Estimates, from a fitted model

Columns: ML-estimated Debye temperature Θ_D [kelvins]; ML-estimated formation enthalpy [eV atom⁻¹]; ML-estimated bulk modulus [GPa]
ordered Ca0.5Ba0.5SiO3: 460 -3.39 80
Co3Mg: 370 -0.04 120
LiCaP: 500 -1.19 51
SiAg8O6: 190 -0.73 80
SiAu: 230 -0.05 110
BaSiP: 290 -0.85 46
cubic LiNiAl3 (Pm-3m): 530 -0.40 90
RbAlS2: 220 -1.57 25
SnRh3Br: 230 -0.44 110
LaPt1.7Si0.3: 210 -1.14 130
Bi2PdNi: 180 -0.19 90
hexagonal Ti2AlSi (P63/mmc): 560 -0.62 120
CaSm2Ag2: 160 -0.28 43
Ir0.93Pt0.07Te2: 200 -0.30 80
Sr2CaAs2: 240 -1.28 38
FeBi2Rh2Se7: 200 -0.43 54
Ca2CuSO6: 430 -2.33 77
SbAs2: 250 -0.05 47
Mn2.66Rh4.8Ni0.2B2: 370 -0.42 210
Cu2CeRuO6: 400 -1.73 170
B0.5C0.5N: 660 -0.37 59
Pt0.9Au0.1: 240 0.02 270
Ti0.44Fe1.56: 450 -0.17 160
LaBaNiS4: 270 -1.78 54